cubic BAs (110) on top of cubic SrTl (110)
functional: ML-r2SCAN+rVV10
remark: this method failed a lab check
W_sep: 1.4 J/m^2

P4/mbm Nb3Si2(100) on Cm ScAl3N4(010) [wurtzite (11-20)]
functional: ML-r2SCAN+rVV10
remark: this method failed a lab check
W_sep: 2.2 J/m^2

Cmcm DyCl3(001) on Fd-3m Si(110), fit 3
functional: ML-r2SCAN+rVV10
remark: this method failed a lab check
W_sep: 0.3 J/m^2

rhombohedral Sr₃P₂O₈ (0001) on top of stannite Ag₂ZnSnS₄ (001)
functional: ML-r2SCAN+rVV10
remark: this method failed a lab check
W_sep: 0.6 J/m^2

trigonal BeF₂ (101̄0) on top of orthorhombic W₂C (010)
functional: ML-r2SCAN+rVV10
remark: this method failed a lab check
W_sep: 1.9 J/m^2

cubic ZnS (110) on top of orthorhombic PdSe₂ (001)
functional: ML-r2SCAN+rVV10
remark: this method failed a lab check
W_sep: 0.3 J/m^2

cubic GaP (110) on top of rhombohedral Ga₂O₃ (0001)
functional: ML-r2SCAN+rVV10
remark: this method failed a lab check
W_sep: 0.8 J/m^2

Fm-3m NiSi2(111) on Fm-3m NbC(100)
functional: ML-r2SCAN+rVV10
remark: this method failed a lab check
W_sep: 1.8 J/m^2

tetragonal AuI (001) on top of tetragonal TiGa₃ (001)
functional: ML-r2SCAN+rVV10
remark: this method failed a lab check
W_sep: 0.6 J/m^2

P21/c La2Si2O7(011) on Cmcm BaPdS2(110)
functional: ML-r2SCAN+rVV10
remark: this method failed a lab check
W_sep: 0.9 J/m^2

hexagonal Ti₂GaC (0001) on top of tetragonal AgAlSe₂ (101)
functional: ML-r2SCAN+rVV10
remark: this method failed a lab check
W_sep: 2.7 J/m^2

F-43m CdSe(110) on I-42d CuAlS2(101)
functional: ML-r2SCAN+rVV10
remark: this method failed a lab check
W_sep: 0.6 J/m^2

orthorhombic Ag₃Sn (001) on top of tetragonal AlInP₂ (001) [zincblende (100)], fit 2
functional: ML-r2SCAN+rVV10
remark: this method failed a lab check
W_sep: 1.1 J/m^2

cubic YH₂ (111) on top of orthorhombic LaOS (110), fit 3
functional: ML-r2SCAN+rVV10
remark: this method failed a lab check
W_sep: 1.1 J/m^2

P4/mbm Mo3B2(201) on P4/mmm NbRu(101)
functional: ML-r2SCAN+rVV10
remark: this method failed a lab check
W_sep: 5.0 J/m^2

tetragonal Sr₄As₂O (001) on top of orthorhombic Nb₃B₄ (001)
functional: ML-r2SCAN+rVV10
remark: this method failed a lab check
W_sep: 1.6 J/m^2